triclinic Na2Co5O10 (P-1, #2) was studied in ML-r²SCAN+U shifted to the HSE06 gap, where its birefringence Δn at long wavelengths equals 0.5.

Se on Re's site in WReSe4 (Cmm2) (in the growth that favours it most) was studied in ML-r²SCAN+rVV10 with HSE06 band edges (remark: further charges may be stable), where its formation energy (charge 0, Fermi level at VBM) equals 2.5 eV.